BaP2 [P21/c] by ML-r2SCAN+rVV10 -> ΔEf -1.01 eV per atom
HfZr4N5 [P63/mmc], (10-11) surface by ML-DFT-r2SCAN -> surface energy per unit area 2.24 J/m^2
MnBe4 (102) [P4/mmm] by ML-DFT-r2SCAN -> surface energy per unit area 2.51 J/m^2
ZrB12 on a CdSe(0001) substrate by ML-r2SCAN with HSE06 band edges (remark: this method failed a lab check) -> Schottky barrier Φn -0.39 eV